Crystal	Theory	Remark	Ideal work of separation with unrelaxed surfaces [J/m²]
largely disordered AlPd gate electrode on Al2O3, interfacial oxygen 2 nm⁻²	ML-r²SCAN	a learned potential made the glass	2.68
AlZr gate electrode on HfSiO4	ML-r²SCAN	a learned potential made the glass	1.76